Machine-learning estimates, not calculations

Task: estimate the ML-estimated HSE06 result for a Cr interstitial beside a Sr atom occupying a Hf site in monoclinic HfO2 (P21/c) (remark: shallow levels aren't counted).
Answer: transition level above valence band (-1/-2) 4.28 eV

Q: What does ML-HSE06 give for Br on O's site next to interstitial Li in α-quartz SiO2 (remark: shallow levels aren't counted)?
A: The ε(+2/0) − E_V is 4.21 eV.

Task: estimate the ML-HSE06 result for the nearest-neighbour pair of B at a site normally held by Sn and La at a site normally held by Sn in romarchite (SnO) (remark: shallow levels aren't counted).
Answer: ε(+2/0) above the valence band maximum 0.15 eV

Task: estimate the ML-HSE06 result for a vacancy of Zr next to interstitial Li in HfZrO4 (Pc) (an ordered alloy) (remark: shallow levels aren't counted).
Answer: thermodynamic -1/-3 level above the valence band 1.7 eV

Task: estimate the ML-predicted HSE06 result for the Ge_Al-Be_i complex in wurtzite AlN (P63mc) (remark: shallow levels aren't counted).
Answer: +1/-1 level relative to the VBM 4.6 eV

Task: estimate the ML-estimated HSE06 result for the Hf_Si-La_Zr pair in ZrSiO4 (I41/amd) (remark: shallow levels aren't counted).
Answer: thermodynamic +1/0 level above the valence band 0.2 eV

Q: What does ML-estimated HSE06 hybrid DFT give for the complex formed by an interstitial vanadium atom and a substitutional silicon atom in cubic diamond (C) (remark: shallow levels aren't counted)?
A: The transition level above valence band (0/-1) is 4.37 eV.

Task: estimate the ML-estimated HSE06 result for the 1NN complex of a vacancy on the Ga sublattice with a single Sb atom replacing Ga in InGaZnO4 (P2/m) (an ordered alloy) (remark: shallow levels aren't counted).
Answer: 0/-1 ionization level above the VBM 1.13 eV

Q: What does estimated HSE06 give for Li on Ga's site next to interstitial Co in monoclinic Ga2O3 (remark: shallow levels aren't counted)?
A: The thermodynamic charge transition level (0/-1) from the valence band is 3.54 eV.

Q: What does surrogate HSE06 give for a Sc_Ti substitution beside P on the Ti site in anatase (TiO2) (remark: shallow levels aren't counted)?
A: The position of the +2/+1 level above the VBM is 0.78 eV.

Q: What does ML-estimated HSE06 give for Si on O's site next to interstitial Ni in Si2N2O (Cmc21) (remark: shallow levels aren't counted)?
A: The ε(0/-1) − E_V is 3.64 eV.

Task: estimate the ML-predicted HSE06 result for Mg on Hf's site next to W on Si's site in HfSiO4 (I41/amd) (remark: shallow levels aren't counted).
Answer: energy of the 0/-1 transition above the valence band top 4.26 eV

Task: estimate the ML-HSE06 result for an interstitial H atom adjacent to one C atom in place of a host Zn atom in wurtzite ZnO (remark: shallow levels aren't counted).
Answer: transition level above valence band (+3/+1) 1.49 eV

Task: estimate the ML-predicted HSE06 result for the Li_B-V_B pair in cubic BN (remark: shallow levels aren't counted).
Answer: location of ε(-1/-2) above the valence band edge 2.4 eV

Task: estimate the ML-estimated HSE06 result for germanium replacing a magnesium atom beside fluorine substituting for oxygen in periclase (MgO) (remark: shallow levels aren't counted).
Answer: transition level for +1/-1 relative to the VBM 5.51 eV

Q: What does ML-HSE06 give for a Fe interstitial beside N on the O site in m-ZrO2 (remark: shallow levels aren't counted)?
A: The +5/+2 ionization level above the VBM is 1.14 eV.

Q: What does estimated HSE06 give for Mn at an interstitial site in the first coordination shell of one F atom in place of a host O atom in bixbyite In2O3 (remark: shallow levels aren't counted)?
A: The +2/+1 level relative to the VBM is 2.1 eV.

Q: What does estimated DFT-HSE06 give for an Al-for-C substitution paired with a vanadium-for-Si substitution in 4H-SiC (remark: shallow levels aren't counted)?
A: The (3+/2+) thermodynamic transition level above the valence band edge is 0 eV.

Q: What does ML-predicted HSE06 give for a nearest-neighbor pair of an extra, interstitial Cr atom and Se in place of one P atom in cubic GaP (remark: shallow levels aren't counted)?
A: The location of ε(+2/+1) above the valence band edge is 0.83 eV.

Q: What does ML-estimated HSE06 give for an extra H atom between lattice sites and the Cl interstitial on neighbouring sites in ZB InP (remark: shallow levels aren't counted)?
A: The transition level above valence band (+2/0) is 0.4 eV.

Task: estimate the ML-HSE result for a Li interstitial adjacent to a vanadium interstitial in c-Si (remark: shallow levels aren't counted).
Answer: (1+/0) charge transition level above the VBM 0.89 eV

Task: estimate the ML-predicted HSE06 result for the C interstitial next to B substituting for Si in β-Si3N4 (remark: shallow levels aren't counted).
Answer: 0/-1 level, VBM-referenced 3.38 eV

Q: What does ML-estimated HSE06 give for gallium in place of one aluminum atom next to substitutional nitrogen on the oxygen sublattice in sapphire (Al2O3) (remark: shallow levels aren't counted)?
A: The transition level above valence band (+1/0) is 1.34 eV.

Q: What does ML-HSE06 give for Hf substituting for Ga paired with Li on the Ga site in wurtzite GaN (P63mc) (remark: shallow levels aren't counted)?
A: The ε(0/-1) above the valence band maximum is 0.73 eV.

Task: estimate the ML-predicted HSE06 result for the C_O-V_Ge pair in argutite (GeO2) (remark: shallow levels aren't counted).
Answer: -2/-4 ionization level above the VBM 3.65 eV

Task: estimate the estimated HSE06 result for zinc in place of one molybdenum atom beside lutetium on the molybdenum site in bulk 2H-MoS2 (remark: shallow levels aren't counted).
Answer: E(-1/-2) − E_VBM 0.8 eV

Q: What does ML-estimated HSE06 give for titanium on the boron site beside substitutional arsenic on the boron sublattice in cubic BAs (F-43m) (remark: shallow levels aren't counted)?
A: The ε(+3/+2) − E_V is 0.18 eV.

Q: What does surrogate HSE06 give for a complex of Fe replacing a Ga atom and interstitial Ga in zinc-blende GaAs (F-43m) (remark: shallow levels aren't counted)?
A: The E(+2/0) − E_VBM is 0.86 eV.

Q: What does estimated HSE06 give for Nb on the Sr sublattice as a nearest neighbour of one Li atom in place of a host Sr atom in antiferrodistortive SrTiO3 (remark: shallow levels aren't counted)?
A: The ε(+3/+2) − E_V is 0.22 eV.